Surrogate-model predictions

fcc Co(100) grown on orthorhombic PtGe(001) by surrogate r²SCAN+rVV10 -> W_sep 3 J m-2
hexagonal Co(10-11) grown on rhombohedral Ni3C(11-23) by surrogate r²SCAN+rVV10 -> W_sep 4.3 J m-2
cubic Li2S(111) grown on trigonal CdAs2O6(10-10) by surrogate r²SCAN+rVV10 -> W_sep 1 J m-2
perovskite NdScO3(001) grown on cubic ZnSe(110) by surrogate r²SCAN+rVV10 -> W_sep 1.2 J m-2